Approximate values: calculated results with some random noise added.

Approximate r2SCAN+rVV10 with HSE06 band edges puts the barrier height for holes going from MoSe2 to ScOBr for ScOBr on MoSe2 (remark: this method failed a lab check: barrier for holes) at about 2.88 eV.
The short answer is that the approximate hybrid DFT (HSE06) energy barrier for migration within the (0 0 1) plane for Zn diffusing interstitially in wurtzite GaN (charge state +2) is about 0.61 eV.
With exchange and correlation described by approximate DFT (r2SCAN), the GB segregation free energy for a solid solution of mercury in molybdenum at a temperature of 650 K is -1.2 eV.
Density functional theory with approximate r2SCAN (VASP, relaxed, force limit: 0.01, k points: 4) puts the segregation energy with respect to a bulk site for B_Si at the a-Ti0.50Si0.50/Si contact (plane 3, site 4, 4 Si neighbours, sample 14) at about -0.35 eV.
Modelling a Hf atom occupying an Y lattice site in C-type Y2O3 with approximate DFT (r2SCAN), one finds that the donor level (0/+) above Ev is 4.63 eV.
Note that the approximate DFT (r2SCAN) impurity energy at the interface relative to the Si interior for F as an interstitial at the interface of Si0.5Ge0.5 on Si(001) (1.69×10¹⁴ per cm²) (remark: the alloy is an ordered stand-in) is about -0.02 eV.
Approximate PBE0 predicts the pairing energy for (C_Si-Mg_Si)^2- formed from C_Si^0 + Mg_Si^2- (> 0 is attractive) for a C atom occupying a Si lattice site paired with a Mg atom occupying a Si lattice site in beta-Si3N4 to be about 0.43 eV.
In the case of the interface of Si0.5Ge0.5 on Ge(001) (remark: the alloy is an ordered stand-in), the barrier height for holes going from Si0.5Ge0.5 to Ge from approximate hybrid DFT (HSE06) is about -0.14 eV.
Based on approximate HSE06 (Ansatz, unrelaxed), the electron SBH shift for Ga for Ge in the film (site 3, with 4 Ti, 2 Ge and 1 Si as neighbours) at a contact of amorphous Ti0.50(Si,Ge)0.50 on Si0.5Ge0.5, sample 4 is estimated at 0.14 eV.
